ML-r2SCAN meta-GGA predicts that a-Al$_{27.7}$Hf$_{5.3}$Ti$_{4.9}$O$_{62}$ (remark: a learned potential made the glass) has a zero-frequency dielectric constant of 12.
ML-r2SCAN+rVV10 with HSE06 band edges predicts that the TiN(100)/Ag$_2$O(100) interface (remark: this method failed a lab check) has an electron injection barrier of 0.0 eV.
ML-r2SCAN+rVV10 with HSE06 band edges predicts that the Ni(110)/ML MoSSe (Se side down) junction (remark: this method failed a lab check) has an electron injection barrier of 0.9 eV.
ML-r2SCAN+rVV10 predicts that a-GeNTeSe (atomic ratio Ge:N:Te:Se = 22:29:18:31) (remark: a learned potential made the glass) has a Young's modulus of elasticity of 24 GPa.